Machine-learned estimates follow: all values approximate what the named method would give, and none is a calculation or measurement. Some random noise has been added.

The short answer is that the surrogate r2SCAN+rVV10 separation energy per unit area (after relaxation, impurity kept on the side that minimizes the energy) for the Nb(110)-on-polar orthorhombic hafnia-type HfO2(210) interface carrying a sheet density of 7.9e14 F atoms per cm² (remark: this method failed a lab check: a work of adhesion's change between two substrates) is about 1.1 J/m2.
This section concerns substitutional Mg on the Si site placed at the amorphous Sc0.9Al0.1O1.5-on-Si(001) interface (remark: an idealized interface; a learned potential made the glass), whose best-site segregation energy (interface minus semiconductor interior) in surrogate r2SCAN is -1.6 eV.
Q: What is the surrogate HSE06 capture energy (drop in energy on adding one neutral interstitial to the neutral cluster) for interstitial Cl held at a vacant site bordered by one Sn in substitutional positions in silicon? A: about 2.8 eV.
The surrogate HSE06 data give the binding energy (cost of moving the two defects far apart, all species neutral) for the defect formed when an empty O lattice site captures the Ag interstitial in litharge-type SnO as 1.0 eV.
In surrogate r2SCAN, the relaxed work of separation (cost per unit area of detaching the film, with the impurity on the more favourable face) associated with a layer of Os(0001) on a substrate of CaF2(111) (fluorite structure) with 0.38 ML of Si sandwiched between them (remark: not checked against measurements) is about 0.3 J/m2.
We report the surrogate r2SCAN relaxed separation work for Ag(111) deposited over 0.89 ML of Si on SrO(001) (rock salt structure) (remark: not checked against measurements) as 0.64 J/m².
Going by surrogate HSE06, the binding energy (energy released when two neutral defects form a neutral pair) for one Cl atom in an interstitial position directly beside an extra F atom between lattice sites in zinc-blende InP should be 1.1 eV.
We report the surrogate HSE06 binding energy (cost of moving the two defects far apart, all species neutral) for the first-neighbour pair formed by the Zr_Ge substitutional defect and the Ag interstitial in SiGe, ordered as zinc blende (the real alloy is random) as about 2.2 eV.
Question: For a complex of substitutional vanadium on the Cu site and interstitial Ti at nearest-neighbour separation in cuprite Cu2O, what is the neutral complex binding energy in surrogate HSE06? Answer: about 1.9 eV.
Going by surrogate r2SCAN+rVV10, the relaxed work of separation (impurity left on the energetically preferred surface) for a layer of Os(0001) on a substrate of Co2Si-type Ni2Si(210) with N impurities at 8.1e14 cm⁻² sandwiched between them (remark: this method has passed no lab check, and failed one on pairs that react) should be 2.5 J/m2.
